Neural-network predictions:

Q: What does ML-HSE06 give for the (001) surface of Sr2InPaO6 [C2/m] (from the bulk band edges)?
A: The ionization potential is 5.1 eV.